According to ML-HSE06 hybrid DFT, HfMgSe3 (P6_322, hexagonal) has a sub-bandgap reflectance of 0.219.
At the ML-r2SCAN+rVV10 and PBEsol+U level, Ga2MgSTe3 (P1, triclinic) shows a sub-bandgap reflectance of 0.219.
According to ML-HSE06 hybrid DFT, NbO6Sr2Tm (Imm2, orthorhombic) has a sub-bandgap reflectance of 0.110.
At the ML-HSE06 hybrid DFT level, CaF8Mg3 (I4/mmm, tetragonal) shows a sub-bandgap reflectance of 0.0296.